Within ML-r²SCAN, La6Fe8Ag2Pd9 (Cmce) is found to have an estimated band gap of 0.0 eV.

Within ML-r2SCAN+rVV10 with HSE06 band edges, Nb₃Se₄ (101̄0) on aluminum fluoride (112̄0) (remark: this method failed a lab check) is found to have an electron Schottky barrier of 2.4 eV.

the InₓGa₁₋ₓAs (x = 0.6875)–InₓGa₁₋ₓSb (x = 0.1875) heterointerface, strained to InP (110) was studied in ML-HSE06 + SOC (remark: this method failed a lab check), where its conduction band step from In₀.₆₈₇₅Ga₀.₃₁₂₅As to In₀.₁₈₇₅Ga₀.₈₁₂₅Sb equals 0.7 eV.

Within ML-r²SCAN, a (110) slab of Li₈Fe₅ (I4̄3m) is found to have a DFT-r2SCAN adsorption energy of atomic sulfur of -3.1 eV.

Ca₂Mg₃Zn₄ (Cmce) was studied in ML-r²SCAN, where its heat of formation equals -0.2 eV/atom.

A (201) slab of Ru₄CrInGa₂ (P4/mmm) was studied in ML-r²SCAN, where its E_vac − EF equals 4.4 eV.

amorphous Al₀.₆₇Sr₀.₂₈Si₀.₀₅Ox was studied in ML-HSE (remark: a learned potential made the glass), where its estimated energy gap including band tails equals 5.0 eV.

ScCo₂B₃Se₈ (R3̄m) was studied in ML-r2SCAN+rVV10, where its effective mass of electrons equals 1.0 m0.

Within ML-r2SCAN+U, BaSe₂O₅ (barium pyroselenite) (P2₁/c) is found to have an average linear thermal expansion coefficient at 300 K of 18 ppm/°C.

Within ML-r2SCAN+U+rVV10, (GaH₄)₂Fe(TeO₄)₂·6H₂O (P2₁/c) is found to have an effective mass of electrons of 2.0 m0.

Within ML-r²SCAN, CaTiN₂ (Pna2₁) is found to have an average linear thermal expansion coefficient at 300 K of 6 ppm/°C.

Ca₄FeTaO₈ (Cmmm) was studied in ML-r2SCAN+U and HSE06, where its ε∞ equals 3.9.